| Crystal | Space group | System | Method | Diffusion barrier [eV] |
|---|---|---|---|---|
| tetragonal Ge₄SiO₄Se₆ | I4̄, No. 82 | interstitial Si (Siᵢ) diffusion, ion charge: 2, path: the easiest | ML-r2SCAN on a learned potential's paths | 1.42 |
| rhombohedral Sr₂Ca₄Nb₃Al₃S₁₈ | R3̄m, No. 166 | Sr vacancy hopping, ion charge: 2, path: the easiest | ML-HSE06 on a learned potential's paths | 1.11 |
| monoclinic GeRu₂O₆ | P2₁/c, No. 14 | Ru vacancy hopping, ion charge: 2, path: the easiest | ML-r2SCAN on a learned potential's paths | 2.96 |
| orthorhombic OsAsP | Pmn2₁, No. 31 | interstitial As (Asᵢ) diffusion, ion charge: 1, path: the easiest | ML-HSE06 on a learned potential's paths | 0.88 |
| AcBiSb2Se6 | P21212 | Se migration by the interstitial mechanism, path: the easiest | ML-r2SCAN+rVV10 on a learned potential's paths | 0.40 |
| monoclinic LaMoO₄Br | Pc, No. 7 | Br vacancy hopping, ion charge: 2, path: the easiest | ML-HSE06 on a learned potential's paths | 0.93 |
| BaCaSiO4 | P3m1 | Ba migration by the vacancy mechanism, charge: 3, path: the easiest | ML-HSE06 on a learned potential's paths | 1.55 |
| Mg3Ti2O7 | P-1 | Ti migration by the vacancy mechanism, charge: 4, path: the easiest | ML-HSE06 on a learned potential's paths | 1.94 |
| cubic zinc monosulfide | F4̄3m, No. 216 | Zn vacancy hopping, ion charge: 2, path: the easiest | ML-r2SCAN on a learned potential's paths | 1.24 |
| tetragonal AgMnOTe | P4/nmm, No. 129 | interstitial O (Oᵢ) diffusion, path: the easiest | ML-r2SCAN on a learned potential's paths | 0.52 |
| triclinic CaSb₂F₁₂ | P1̄, No. 2 | interstitial Ca (Caᵢ) diffusion, ion charge: 2, path: the easiest | ML-HSE06 on a learned potential's paths | 1.48 |
| cubic Lu₃SnC | Pm3̄m, No. 221 | interstitial Lu (Luᵢ) diffusion, path: the easiest | ML-r2SCAN on a learned potential's paths | 0.65 |
| Ti5Pd3Al | P63/mcm | Ti migration by the interstitial mechanism, path: the easiest | ML-r2SCAN on a learned potential's paths | 0.32 |
| tetragonal Mg₃C₄ | P4̄m2, No. 115 | Mg vacancy hopping, path: the easiest | ML-r2SCAN on a learned potential's paths | 0.76 |
| RbThTe2F | P21/m | F migration by the interstitial mechanism, charge: -1, path: the easiest | ML-r2SCAN+rVV10 on a learned potential's paths | 0.55 |
| cubic Fe₁₆Si₁₇N₃₄ | F4̄3m, No. 216 | interstitial Fe (Feᵢ) diffusion, path: the easiest | ML-r2SCAN on a learned potential's paths | 1.69 |